Estimates, from a fitted model

Columns: ML-estimated hardness H [GPa]; ML-estimated compression modulus [GPa]; ML-estimated heat of formation [eV atom⁻¹]
BaSiGe: 3.67 39.4 -0.53
SnW3 (Pm-3n): 10.2 261 0.18
Mg₅Hg₂H₁₄: 2.81 35.9 -0.09
BaAl2SiS6: 4.64 39.3 -1.50
CrCoNiIr: 2.54 219 -0.08
LuCo₂Si₂: 9.3 157 -0.74
Co2AlSi4: 10.5 161 -0.37
Ti₀.₆₄V₀.₃₆C: 33.0 254 -0.83
Ge2V: 7.1 135 -0.17
CuHgAsS₃: 1.45 44.6 -0.24
rhombohedral BaGa₂GeO₆ (R3): 8.8 106 -2.43
Nb2In2S12O21: 3.55 23.6 -1.47
Sr₈Ga₂₃.₇₈Si₂₂.₂₂: 5.7 67 -0.27
WC₀.₈₄₆Sb₀.₀₉₄: 23.7 334 -0.12
YHf₃Si₄: 11.4 138 -0.85
Pr2V2Ni3O11: 6.8 119 -2.47